Estimated by a model fitted to DFT

baddeleyite-type HfO2, sodium-magnesium pair (Na_{i}–Mg_{Hf}) by ML-HSE06 -> complex binding energy (positive means attraction) for n-type limit, EF = Ec 0.87 eV
wurtzite AlN (space group No. 186), zinc-arsenic pair (Zn_{Al}–As_{N}) by ML-HSE06 -> complex binding energy (positive means attraction) for As_{N}• + Zn_{Al}′ -> (As_{N}-Zn_{Al})× 1.29 eV
c-Si, oxygen-indium pair (O_{Si}–In_{Si}) by surrogate HSE06 -> complex binding energy (positive means attraction) for In_{Si}′ + O_{Si}•• -> (In_{Si}-O_{Si})• 2.22 eV
hexagonal GaN, lithium-beryllium pair (Li_{i}–Be_{i}) by estimated HSE06 -> complex binding energy (positive means attraction) for Be_{i}•• + Li_{i}• -> (Be_{i}-Li_{i})••• -0.76 eV
zinc-blende SiGe, sulfur-sulfur pair (S_{Si}–S_{Si}), compositionally ordered alloy by estimated HSE06 -> complex binding energy (positive means attraction) for n-type limit, EF = Ec 0.67 eV
α-Al2O3, potassium-iron pair (K_{i}–Fe_{i}) by ML-estimated HSE06 -> complex binding energy (positive means attraction) for Fe_{i}× + K_{i}• -> (Fe_{i}-K_{i})• 0.35 eV
monoclinic ZrO2 (space group P21/c), W on Zr's site next to interstitial F by ML-estimated HSE06 -> complex binding energy (positive means attraction) for W_{Zr}•• + F_{i}× -> (W_{Zr}-F_{i})•• -0.01 eV
wurtzite ZnO (space group P63mc), P on O's site next to interstitial K by estimated HSE06 -> complex binding energy (positive means attraction) for neutral defects 1.82 eV
zircon (ZrSiO4), chlorine-aluminum pair (Cl_{O}–Al_{Si}) by ML-predicted HSE06 -> complex binding energy (positive means attraction) for neutral defects 6.09 eV
4H-SiC (space group P63mc), Au on C's site next to Sn on C's site by ML-predicted HSE06 -> complex binding energy (positive means attraction) for Au_{C}′′ + Sn_{C}× -> (Au_{C}-Sn_{C})′′ 0.39 eV
alpha-quartz SiO2 (space group No. 154), carbon-carbon pair (C_{i}–C_{O}) by ML-estimated HSE06 -> complex binding energy (positive means attraction) for C_{O}′ + C_{i}′ -> (C_{O}-C_{i})′′ 2.13 eV
ceria (CeO2), strontium-lithium pair (Sr_{Ce}–Li_{Ce}) by estimated HSE06 -> complex binding energy (positive means attraction) for neutral defects 1.37 eV